Estimates, from a fitted model

Columns: ML-estimated band gap [eV]; ML-estimated bulk modulus K [GPa]
Ca6SeO0.15S4.85 (C2/m) | 4.16, 60
GePr5Se12Zn4 | 1.95, 58
K<sub>2</sub>HgSi<sub>2</sub>S<sub>6</sub> | 2.93, 23
Y<sub>2</sub>Si<sub>1.9</sub>Ti<sub>0.1</sub>O<sub>7</sub> | 5.27, 150
CsYS<sub>2</sub> (R-3m, No. 166) | 3.89, 46
CdS<sub>0.91</sub>Se<sub>0.09</sub> | 2.29, 60
Ag<sub>2</sub>Hg<sub>0.9</sub>Mg<sub>0.1</sub>S<sub>2</sub> | 1.51, 53
Sn<sub>0.4</sub>Ge<sub>0.6</sub>O | 1.60, 40
Cu<sub>2</sub>Zn<sub>0.8</sub>Cd<sub>0.2</sub>SnS<sub>4</sub> | 1.47, 70
Ba<sub>0.06</sub>Al<sub>2</sub>Pb<sub>0.94</sub>Ge<sub>2</sub>O<sub>8</sub> | 4.78, 72
Y<sub>4</sub>AlSbSe<sub>9</sub> (Aea2, No. 41) | 1.60, 55
KGaS<sub>1.82</sub>Se<sub>0.18</sub> | 3.21, 30
Ni0.96Nb0.04O | 3.70, 190
BiAg<sub>0.94</sub>K<sub>0.06</sub>OS | 1.50, 71
Si<sub>0.8</sub>Cd<sub>2</sub>As<sub>4</sub>GeSn<sub>0.2</sub> | 0.96, 70
Al<sub>0.6</sub>In<sub>0.4</sub>Sb | 1.27, 54
Li<sub>2</sub>Ca<sub>2</sub>Al<sub>4</sub>Fe<sub>4</sub>O<sub>13</sub> | 3.03, 110
CsV(CuSe2)2 (Ama2) | 1.21, 24
LaMnVO<sub>5</sub> | 2.01, 100
Ba<sub>3</sub>GeBi<sub>2</sub>O<sub>8</sub> (Pnma, No. 62) | 3.07, 61
La<sub>0.6</sub>Nd<sub>2.4</sub>CCl<sub>5</sub> | 1.52, 50
Na<sub>4</sub>BiAs<sub>3</sub>Se<sub>7</sub> | 1.12, 27
SnTe<sub>0.92</sub>O<sub>0.08</sub> | 0.27, 38
ZnIn2GeAs4 | 0.68, 64